According to ML-r2SCAN+rVV10, Si14.2La12.8Zr5.3Ti3.2O64.5 glass (remark: a learned potential made the glass) has a density of 4.59 g/cm3.
According to ML-DFT (r2SCAN), ZnHfSeO6 in P312 has a direction-averaged phonon thermal conductivity of the isotopically pure crystal at 300 K from the Boltzmann transport equation with r2SCAN of 3.5 W/m-K.